Estimates from a network trained on simulations for known or invented materials (not calculations)

Calculations on the (21-30) surface of TaInRu5Pt3Rh6 in P-3m1 with ML-r2SCAN yield a γ_surf of 2.32 J/m². Calculations on BeGa2GeAs4 (110) in I-42m, tetragonal with ML-r2SCAN yield a γ_surf of 0.83 J/m².